1. Y5ZnSb3 in P63/mcm, (11-22) surface: ML-RPBE work function 3.3 eV